HfBe on amorphous Al2O3; ML-DFT-r2SCAN (remark: a learned potential made the glass); W$_{sep}$ (unrelaxed) 3.6 J m-2
Cr$_{3}$V on top of a-HfO$_{2}$, with 2 O/nm² at the interface; ML-DFT-r2SCAN (remark: a learned potential made the glass); W$_{sep}$ (unrelaxed) 3.2 J m-2
crystalline HfPbC$_{2}$ on top of a-ZrO$_{2}$; ML-DFT-r2SCAN (remark: a learned potential made the glass); W$_{sep}$ (unrelaxed) 1.5 J m-2
Ru$_{3}$Mo on top of a-HfO$_{2}$; ML-DFT-r2SCAN (remark: a learned potential made the glass); W$_{sep}$ (unrelaxed) 2.2 J m-2
crystalline MoZrC$_{2}$ on top of a-HfO$_{2}$, with 2 O/nm² at the interface; ML-DFT-r2SCAN (remark: a learned potential made the glass); W$_{sep}$ (unrelaxed) 3.4 J m-2
crystalline BeVC$_{2}$ on top of a-ZrO$_{2}$, with 4.5 O/nm² at the interface; ML-DFT-r2SCAN (remark: a learned potential made the glass); W$_{sep}$ (unrelaxed) 3.8 J m-2
crystalline Ta$_{3}$AlBe$_{4}$ on top of a-Al$_{2}$O$_{3}$, with 7 O/nm² at the interface; ML-DFT-r2SCAN (remark: a learned potential made the glass); W$_{sep}$ (unrelaxed) 1.9 J m-2
CuV on top of a-ZrO$_{2}$; ML-DFT-r2SCAN (remark: a learned potential made the glass); W$_{sep}$ (unrelaxed) 2.1 J m-2
RuSc on top of a-HfSiO$_{4}$; ML-DFT-r2SCAN (remark: a learned potential made the glass); W$_{sep}$ (unrelaxed) 2.6 J m-2
Zr3Si on amorphous Al2O3; ML-DFT-r2SCAN (remark: a learned potential made the glass); W$_{sep}$ (unrelaxed) 2.8 J m-2
crystalline PtY on top of a-Al$_{2}$O$_{3}$; ML-DFT-r2SCAN (remark: a learned potential made the glass); W$_{sep}$ (unrelaxed) 3.1 J m-2
crystalline TaV on top of a-Al$_{2}$O$_{3}$, with 2 O/nm² at the interface; ML-DFT-r2SCAN (remark: a learned potential made the glass); W$_{sep}$ (unrelaxed) 3.0 J m-2
Zn$_{3}$Mo on top of a-ZrO$_{2}$; ML-DFT-r2SCAN (remark: a learned potential made the glass); W$_{sep}$ (unrelaxed) 1.1 J m-2
ReW on top of a-HfSiO$_{4}$; ML-DFT-r2SCAN (remark: a learned potential made the glass); W$_{sep}$ (unrelaxed) 1.8 J m-2
MgMo on top of a-HfO$_{2}$; ML-DFT-r2SCAN (remark: a learned potential made the glass); W$_{sep}$ (unrelaxed) 1.9 J m-2
largely disordered CdTc on top of a-HfO$_{2}$; ML-DFT-r2SCAN (remark: a learned potential made the glass); W$_{sep}$ (unrelaxed) 1.2 J m-2
MnW on top of a-Al$_{2}$O$_{3}$; ML-DFT-r2SCAN (remark: a learned potential made the glass); W$_{sep}$ (unrelaxed) 2.5 J m-2
MgNi on top of a-HfSiO$_{4}$, with 4.5 O/nm² at the interface; ML-DFT-r2SCAN (remark: a learned potential made the glass); W$_{sep}$ (unrelaxed) 2.3 J m-2
largely disordered AuSb on amorphous ZrO2 with 7 O/nm² between them; ML-DFT-r2SCAN (remark: a learned potential made the glass); W$_{sep}$ (unrelaxed) 2.8 J m-2
largely disordered AlHf on top of a-HfO$_{2}$; ML-DFT-r2SCAN (remark: a learned potential made the glass); W$_{sep}$ (unrelaxed) 3.2 J m-2
Be$_{3}$Bi on top of a-ZrO$_{2}$; ML-DFT-r2SCAN (remark: a learned potential made the glass); W$_{sep}$ (unrelaxed) 2.1 J m-2
crystalline HfTiC2 on amorphous Al2O3; ML-DFT-r2SCAN (remark: a learned potential made the glass); W$_{sep}$ (unrelaxed) 1.5 J m-2
Mo3Zn on amorphous ZrO2; ML-DFT-r2SCAN (remark: a learned potential made the glass); W$_{sep}$ (unrelaxed) 1.9 J m-2
AgOs on amorphous SiO2; ML-DFT-r2SCAN (remark: a learned potential made the glass); W$_{sep}$ (unrelaxed) 0.3 J m-2